Within ML-DD-RSH-CAM, Li on Hg's site in HgCd7Te8 in F-43m (remark: further charges may be stable) is found to have a (0/-) level's depth below the conduction band minimum of 1.30 eV. Within ML-HSE06, Cu(i) in potassium tetraselenoantimonate in No. 161 (remark: further charges may be stable) is found to have a (0/-) level's depth below the conduction band minimum of 0.34 eV. Co on Al's site in PKU-5 (Al4B6O15) was studied in ML-r²SCAN with HSE06 band edges (remark: further charges may be stable), where its (0/-) level's depth below the conduction band minimum equals 4.58 eV. Sb(Sn) in Cd2 P4 Si1 Sn1 in No. 82 was studied in ML-r²SCAN with HSE06 band edges (remark: further charges may be stable), where its (0/-) level's depth below the conduction band minimum equals 0.17 eV. Within ML-DD-RSH-CAM, F(Se) in Cu2 K1 Nb1 Se4 in No. 40 (remark: further charges may be stable) is found to have a (0/-) level's depth below the conduction band minimum of 0.29 eV. Mn on Ni's site in HgNiO2 in R-3m was studied in ML-r²SCAN with HSE06 band edges (remark: further charges may be stable), where its (0/-) level's depth below the conduction band minimum equals 0.01 eV. Within ML-r²SCAN with HSE06 band edges, Ho(Hf) in hafnium oxide in No. 14 (remark: further charges may be stable; 4f levels left out) is found to have a (0/-) level's depth below the conduction band minimum of 4.95 eV. Cl(O) in strontium orthosilicate in No. 70 was studied in ML-HSE06 (remark: further charges may be stable), where its (0/-) level's depth below the conduction band minimum equals 0.75 eV.